Estimated by a model fitted to DFT

tetragonal FeNi(101)/tetragonal MnIr(110) stack | surrogate r²SCAN+rVV10 | work of separation 4.36 J/m²
I4/mmm MoSi2(110) on R-3m NaRhO2(0001) | surrogate r²SCAN+rVV10 (remark: this method failed a lab check: work of separation) | work of separation 0.91 J/m²